Output of a DFT surrogate for known or invented materials:

We ran ML-r2SCAN and r2SCAN+rVV10 on monoclinic UMg₂Na₂S₆ in C2/m and found that its total (electronic + ionic) dielectric constant is 12.

We ran ML-r²SCAN on the monoclinic Ga₃IrY₃(001) surface in C2/m and found that its workfunction is 3.4 eV.

We ran ML-GGA-PBEsol on cubic GeN in Fm3̄m and found that its electron-phonon resistivity at 300 K is 10 μΩ cm.

When C on As's site in BaAs2 in Pc is calculated with ML-DD-RSH-CAM (remark: further charges may be stable), the (0/+) defect level above the top of the valence band is 0.3 eV.

We ran ML-r2SCAN with hybrid band edges on an a-BaO/InGaAs₂ stack (remark: a learned potential made the glass; this method failed a lab check) and found that its conduction-band edge of BaO above that of InGaAs₂ is 1.8 eV.

We ran ML-r2SCAN+rVV10 on Nb(110) on MoB(110) (α-MoB structure) (remark: this method failed a lab check) and found that its work of separation W_sep is 4.6 J/m².

When FeAsO4 in P21/c (at 300 K) is calculated with ML-r2SCAN+U, the kL (no isotope scattering) is 4 W/(m·K).

We ran ML-r2SCAN+rVV10 with HSE06 band edges on a germanium-on-magnesium substitution in tetragonal ordered Mg₀.₅Cd₀.₅Te in I4̄2d (remark: further charges may be stable) and found that its (0/+) defect level above the top of the valence band is 0.9 eV.

When cubic Sc₆YTe₈ in Fm3̄m is calculated with ML-HSE, the estimated band gap is 0.0 eV.

When cubic Zn₂Hf₃N in Fd3̄m is calculated with ML-r²SCAN, the estimated band gap is 0.0 eV.

When a CuS₂(100)/MgSb₂O₆(101) junction, fit 2 is calculated with ML-r2SCAN+rVV10 (remark: this method failed a lab check), the work of separation W_sep is 0.7 J/m².

When an Ag(100)/SrSb₂O₆(112̄0) junction is calculated with ML-r2SCAN+rVV10 (remark: this method failed a lab check), the work of separation W_sep is 1.3 J/m².

We ran ML-r2SCAN+rVV10 on triclinic CuNaTe in P1̄ (remark: without LO-TO splitting) and found that its highest-frequency Γ mode without LO–TO splitting is 188 cm^-1.

When CaRu on top of a-HfSiO₄ is calculated with ML-r²SCAN (remark: a learned potential made the glass; this method failed a lab check), the effective metal work function is 3.7 eV.

When CuHgF4 in C2/c is calculated with ML-r²SCAN, the hole effective mass mh* is 10 m0.

When monoclinic ScAgCaSe₃ in P2₁/m is calculated with ML-r²SCAN, the total (electronic + ionic) dielectric constant is 20.

We ran ML-r2SCAN+rVV10 on MoSSe monolayer (Se side down) supported on Ta₂Se and found that its energy per unit area to separate the interface into unrelaxed slabs is 0.3 J/m².

When tetragonal Sn₂AgTlAs₂S₆ in I4̄2m is calculated with ML-r2SCAN+rVV10, the estimated band gap is 1.3 eV.

When a nitrogen-on-sulfur substitution in trigonal HgS in P3₂21 is calculated with an ML model of the study of a defect (r2SCAN+rVV10, against HSE06's band edges) (remark: further charges may be stable), the energy of formation of the defect with the Fermi energy at the gap centre, in the growth limit that favours it is 3.8 eV.

When the orthorhombic Au₄Pt₂Pd₅LaCa₃(100) surface in Amm2 is calculated with ML-RPBE, the N adsorption energy (RPBE) is 1.0 eV.

When the monoclinic KVP₂O₈(201̄) surface in C2/m (from the bulk band edges) is calculated with ML-HSE, the ionization potential (IP) is 9.1 eV.

We ran ML-r2SCAN+rVV10 on Ti₂N(110) (anti-rutile structure) with an Au(111) overlayer (remark: this method failed a lab check) and found that its work of separation W_sep is 3.4 J/m².

When monoclinic TbCsP₄O₁₂ in P2₁ is calculated with ML-r²SCAN, the total (electronic + ionic) dielectric constant is 6.5.

We ran ML-r²SCAN on trigonal Ru₂Pd₃I₅F₂₅ in P3̄m1 and found that its estimated band gap is 0.6 eV.

When monoclinic KCON₅ in P2₁/c is calculated with ML-r²SCAN, the hole effective mass mh* is 15 m0.

When melt-quenched amorphous Y₂₄.₃Ti₇.₁Zr₃Hf₃O₆₂.₆ is calculated with ML-r2SCAN+rVV10 (remark: a learned potential made the glass), the mass density is 5.4 g cm⁻³.

When melt-quenched amorphous Si₂₂.₂La₆.₇Ta₄.₇O₆₆.₃ is calculated with ML-r²SCAN (remark: a learned potential made the glass), the formation energy is -3.1 eV atom⁻¹.

We ran ML-HSE on monoclinic SiAuSb₁₄Te₂₄ in Cm and found that its estimated band gap is 0.0 eV.

We ran ML-r2SCAN+rVV10 on trigonal Cs₃Br₂Cl in P3̄m1 and found that its heat of formation is -2.1 eV atom⁻¹.

When BaAl2(P2O7)2 in I-4m2 is calculated with ML-HSE, the high-frequency dielectric constant is 2.5.

When melt-quenched amorphous Ti₁₆.₂Y₁₅.₁Ta₃.₉O₆₄.₈ is calculated with ML-r2SCAN+rVV10 (remark: a learned potential made the glass), the mass density is 5.1 g cm⁻³.

We ran ML-r2SCAN and r2SCAN+rVV10 on triclinic InZnSrSbSe₃S₂ in P1̄ and found that its high-frequency dielectric constant is 7.0.